## ML GaS contacted by Pb(111)
ML-r²SCAN+rVV10 results
unrelaxed W$_{sep}$: 0.30 J/m2

## ML WSe$_2$ contacted by NbSe$_2$
ML-r²SCAN+rVV10 results
unrelaxed W$_{sep}$: 0.32 J/m2

## ML WSe$_2$ contacted by VSe$_2$
ML-r²SCAN+rVV10 results
unrelaxed W$_{sep}$: 0.31 J/m2

## ML GeS contacted by 1T-TaSe$_2$
ML-r²SCAN+rVV10 results
unrelaxed W$_{sep}$: 0.32 J/m2

## ML BiOI contacted by Y(0001)
ML-r²SCAN+rVV10 results
unrelaxed W$_{sep}$: 1.30 J/m2

## ML WSSe (S side down) contacted by ZrSiTe
ML-r²SCAN+rVV10 results
unrelaxed W$_{sep}$: 0.28 J/m2

## ML ZrSe$_2$ contacted by Cu$_3$Au(111)
ML-r²SCAN+rVV10 results
unrelaxed W$_{sep}$: 0.89 J/m2

## monolayer ZrS2 on VSe2
ML-r²SCAN+rVV10 results
unrelaxed W$_{sep}$: 0.26 J/m2

## ML SnS contacted by Bi(0001)
ML-r²SCAN+rVV10 results
unrelaxed W$_{sep}$: 0.38 J/m2

## ML MoSe$_2$ contacted by Zn(0001)
ML-r²SCAN+rVV10 results
unrelaxed W$_{sep}$: 0.46 J/m2

## ML ZrNCl contacted by AuIn$_2$(111)
ML-r²SCAN+rVV10 results
unrelaxed W$_{sep}$: 0.29 J/m2

## ML MoSe$_2$ contacted by Zr(0001)
ML-r²SCAN+rVV10 results
unrelaxed W$_{sep}$: 2.21 J/m2